Neural-network predictions for known or invented materials (not calculations):

With an ML model of a calculation of effective masses (r²SCAN on HSE06's structure, without spin-orbit coupling), we obtain for Be3Ga4Ge3B2N12 (Pc) a ⟨mh*⟩ of 1.4 m₀. With ML-r²SCAN+rVV10, we obtain for AlNbO₃ (R3̄, No. 148) an estimated energy band gap of 0.6 eV. Calculations on Ce₄Mg₇Ge₆ (C2/m, No. 12) with ML-r2SCAN yield a shear modulus of 46 GPa. Calculations on In0.8125Ga0.1875P/GaAs0.0625Sb0.9375 on InAs(110) with ML-HSE06 with spin–orbit coupling (remark: this method failed a lab check) yield a conduction-band edge of GaAs₀.₀₆₂₅Sb₀.₉₃₇₅ above that of In₀.₈₁₂₅Ga₀.₁₈₇₅P of 0.6 eV. Calculations on amorphous Al₂O₃ with a largely disordered NiZr metal gate, with 4.5 interfacial O atoms per nm² with ML-r2SCAN (remark: a learned potential made the glass; this method failed a lab check) yield a metal gate effective work function of 3.7 eV. Calculations on ZnTe(110) (F4̄3m)/Al₂O₃(011̄2) (R3̄c), lattice match 3 with ML-r²SCAN+rVV10 with HSE06 band edges yield a valence-band edge of ZnTe above that of Al₂O₃ of 3.4 eV. Calculations on Cr₂Ir₃ (C2/m, No. 12) with ML-r²SCAN, quasi-harmonic to first order yield a r2SCAN-calculated average linear thermal expansivity at T = 300 K of 8 ppm/K. With ML-r²SCAN with HSE06 band edges, we obtain for a film of Pt₂Si on 4H-SiC(0001̄) (remark: this method failed a lab check) an n-type SBH of 1.2 eV.